These calculated values have been blurred a little, so none is exact.

Entry for vacancy-assisted diffusion of substitutional vanadium on Ni sites in fluorite-type NiSi₂ (Fm-3m) (remark: The search reached its limit of time before it had tried every likely hop, so a lower path is likelier than usual; The final single points moved r2SCAN's barrier by +0.37 eV, so it depends on the k-points, or on which electronic state a run finds; In r2SCAN the search met a form with two or more host atoms on other elements' sites, 2.4 eV under the path's top): approximate DFT-r2SCAN migration barrier (in all three dimensions) = 3.23 eV.
Here the electron barrier from the first layer into the second for a GaAs/AlPSb (Sb content 31.25%) heterostructure, (110) orientation, at the in-plane lattice constant of GaAs is given by approximate HSE06 + spin-orbit coupling as 0.04 eV.
For the work of separation for MgCN₂(01-12) (R-3m) on NaLuS₂(0001) (R-3m), the approximate r²SCAN+rVV10 value is 0.5 J/m².
Based on approximate DFT-r2SCAN, the segregation energy (from the interior of Si) for Na as an interstitial at the interface of Si0.75Ge0.25 on Si(001) (1.69×10¹⁴ per cm²) (remark: the alloy is an ordered stand-in) is estimated at -0.14 eV.
With approximate DFT-HSE06, the metastable transition level below conduction band (0/-1) for the point defect F_O in α-Al₂O₃ (R-3c) is about 1.15 eV.
Using approximate DFT-HSE06, we find that the segregation energy (from the interior of Si) for the Si-on-Si₀.₇₅Ge₀.₂₅(001) heterojunction with Ga incorporated on an interfacial Ge or Si lattice site (2D concentration of 1.66×10¹⁴ atoms per cm²) (remark: the alloy is an ordered stand-in) is -0.15 eV.
Note that the approximate DFT-r2SCAN shift of the band offsets (Si0.5Ge0.5 less Si) for a substitutional Pb impurity (Ge or Si site) at the Si₀.₅Ge₀.₅-on-Si(111) interface (2D concentration of 1.95×10¹⁴ atoms per cm²) (remark: the alloy is an ordered stand-in) is about 0.01 eV.
Approximate r²SCAN+rVV10 with HSE06 band edges | a bilayer with BN on top of Cu₂WS₄ (remark: this method failed a lab check: barrier for holes) | hole barrier from the lower sheet into the upper | about 0.94 eV
Within approximate r²SCAN with HSE06 band edges, the hole barrier for NiZn in contact with CdZnTe₂(001) (remark: this method failed its lab check) comes to about 0.73 eV.
For B_Ge at the GaAs/Ge(001) heterointerface (2D concentration of 1.55×10¹⁴ atoms per cm²), we find the approximate DFT-r2SCAN segregation energy (from the interior of Ge) to be about -0.1 eV.
Using approximate HSE06 + spin-orbit coupling, we find that the segregation energy from the bulk for Al substituting for Si in atomic plane 5 of the interface between amorphous Ti₀.₃₃(Si,Ge)0.67 and Si₀.₅Ge₀.₅ (site 1, coordinated by 1 Ge and 3 Si, sample 4) is -0.51 eV.
Q: What is the approximate r²SCAN with HSE06 band edges electron barrier for TiAl₃ in contact with ZnSe(001) (remark: this method failed its lab check)? A: about 0.9 eV.
The unrelaxed work of separation that approximate DFT-r2SCAN assigns to largely disordered Ta₃Ba in contact with a-ZrO₂, with 7 O/nm² at the interface (remark: a learned potential made the glass) is about 2.52 J/m².
